Estimated by a model fitted to DFT

corundum (Al2O3), Na_Al-Sc_Al complex
functional: estimated HSE06
remark: shallow levels aren't counted
thermodynamic +2/+1 level above the valence band: 0.16 eV

diamond-cubic Ge (Fd-3m), nearest-neighbour pair of O at an interstitial site and S on the Ge sublattice
functional: surrogate HSE06
remark: shallow levels aren't counted
location of ε(+2/+1) above the valence band edge: 0.28 eV

α-quartz GeO2 (P3121), Al-on-Ge substitution adjacent to Zn at a site normally held by Ge
functional: surrogate HSE06
remark: shallow levels aren't counted
(+2/+1) level measured from the valence band maximum: 0.04 eV

HfZrO4 (Pc), complex of a B_Zr substitution and interstitial sodium, an ordered alloy
functional: ML-HSE06
remark: shallow levels aren't counted
energy of the +2/+1 transition above the valence band top: 0.64 eV

3C-SiC, single Ti atom replacing Si and Au on the Si sublattice on neighbouring sites
functional: estimated HSE06
remark: shallow levels aren't counted
energy of the -1/-2 transition above the valence band top: 1.59 eV

diamond cubic elemental silicon (Fd-3m), interstitial vanadium atom complexed with an interstitial fluorine atom
functional: surrogate HSE06
remark: shallow levels aren't counted
charge-state transition level (2+/1+) referenced to the VBM: 0.05 eV

bixbyite Sc2O3, Li_Sc-Ta_Sc complex
functional: ML-predicted HSE06
remark: shallow levels aren't counted
transition level above valence band (0/-1): 5.07 eV

In0.5Ga0.5As, with In and Ga in alternate (001) planes (the real alloy is mostly random), nearest-neighbour pair of substitutional Mg on the In site and Zn on the Ga sublattice
functional: ML-estimated HSE06
remark: shallow levels aren't counted
thermodynamic -1/-2 level above the valence band: 0.21 eV

β-Si3N4, nearest-neighbor pair of an extra, interstitial Fe atom and a Nb atom occupying a Si site
functional: ML-estimated HSE06
remark: shallow levels aren't counted
location of ε(+1/0) above the valence band edge: 3.05 eV

zinc-blende CdTe, 1NN complex of one P atom in place of a host Te atom with the F_Te substitutional defect
functional: ML-predicted HSE06
remark: shallow levels aren't counted
+2/0 charge-state transition energy above the VBM: 0.01 eV

α-quartz SiO2, nearest-neighbor pair of a tin atom occupying a silicon site and scandium at a silicon site
functional: ML-HSE06
remark: shallow levels aren't counted
-1/-2 level relative to the VBM: 7.18 eV

fluorite CaF2, Si on Ca's site next to Ta on Ca's site
functional: estimated HSE06
remark: shallow levels aren't counted
position of the +4/+3 level above the VBM: 4.35 eV

monoclinic ZrO2 (P21/c), Se on O's site next to a vacancy of Zr
functional: ML-HSE06
remark: shallow levels aren't counted
thermodynamic charge transition level (-2/-4) from the valence band: 3.1 eV

bulk 2H-WSe2, single S atom replacing Se with Fe at a site normally held by W as its nearest neighbour
functional: surrogate HSE06
remark: shallow levels aren't counted
0/-2 ionization level above the VBM: 1.09 eV

wurtzite GaN, one Ba atom in place of a host Ga atom paired with an extra Fe atom between lattice sites at nearest-neighbour distance
functional: surrogate HSE06
remark: shallow levels aren't counted
E(+1/0) − E_VBM: 1.5 eV

wurtzite AlN, 1NN complex of a single Al interstitial with the Ga-on-Al substitution
functional: surrogate HSE06
remark: shallow levels aren't counted
ε(+1/-1) referenced to the valence band edge: 5.02 eV

diamond, substitutional Ge on the C site in the first coordination shell of one Mo atom in place of a host C atom
functional: ML-estimated HSE06
remark: shallow levels aren't counted
transition level for +2/+1 relative to the VBM: 2.11 eV

zinc-blende GaSb, interstitial C with substitutional Ta on the Ga site as its nearest neighbour
functional: ML-HSE06
remark: shallow levels aren't counted
thermodynamic charge transition level (0/-2) from the valence band: 0.69 eV

monoclinic HfO2 (P21/c), Si on Hf's site next to interstitial Li
functional: ML-predicted HSE06
remark: shallow levels aren't counted
ε(0/-1) above the valence band maximum: 4.63 eV

zinc-blende GaP, Na on Ga's site next to Ti on Ga's site
functional: ML-estimated HSE06
remark: shallow levels aren't counted
0/-1 ionization level above the VBM: 0.26 eV

rhombohedral LaAlO3 (R-3c), Nb on Al's site next to Zr on La's site
functional: surrogate HSE06
remark: shallow levels aren't counted
transition level for +2/+1 relative to the VBM: 4.17 eV

bixbyite In2O3, complex of lutetium on the indium site and an extra, interstitial manganese atom
functional: ML-estimated HSE06
remark: shallow levels aren't counted
+2/+1 level, VBM-referenced: 1.98 eV

2H-WS2 (P63/mmc), W on S's site next to interstitial vanadium (V, which isn't a vacancy)
functional: ML-estimated DFT-HSE06
remark: shallow levels aren't counted
transition level ε(2+/+) measured from the VBM: 0.18 eV

rutile SnO2, Ge on Sn's site next to Si on Sn's site
functional: ML-HSE06
remark: shallow levels aren't counted
energy of the +1/0 transition above the valence band top: 0.72 eV

tetragonal SrTiO3 (I4/mcm), vacant Ti site in the first coordination shell of a single Cr interstitial
functional: surrogate HSE06
remark: shallow levels aren't counted
transition level above valence band (-1/-2): 2.2 eV

cuprite Cu2O, Ta on Cu's site next to Zr on Cu's site
functional: ML-HSE06
remark: shallow levels aren't counted
E(+2/+1) − E_VBM: 0.88 eV

wurtzite ZnO (P63mc), Fe_i interstitial beside a Fe atom at an interstitial site
functional: surrogate HSE06
remark: shallow levels aren't counted
+3/+2 charge-state transition energy above the VBM: 0.71 eV

ceria (CeO2) (Fm-3m), Ag on Ce's site next to Be on Ce's site
functional: ML-predicted HSE06
remark: shallow levels aren't counted
+1/0 ionization level above the VBM: 0.75 eV

sphalerite (ZnS), Y substituting for Zn next to an Y_Zn substitution
functional: ML-HSE06
remark: shallow levels aren't counted
E(+2/0) − E_VBM: 2.66 eV

rutile TiO2 (P42/mnm), nearest-neighbor pair of Te on the O site and In substituting for Ti
functional: estimated HSE06
remark: shallow levels aren't counted
thermodynamic +3/+1 level above the valence band: 1.1 eV

HfSiO4 (I41/amd), substitutional W on the Si site and a single Mg atom replacing Hf on neighbouring sites
functional: estimated HSE06
remark: shallow levels aren't counted
position of the -3/-4 level above the VBM: 7.08 eV

MgO (Fm-3m), Li_Mg-Cl_i pair
functional: surrogate HSE06
remark: shallow levels aren't counted
transition level above valence band (0/-1): 3.75 eV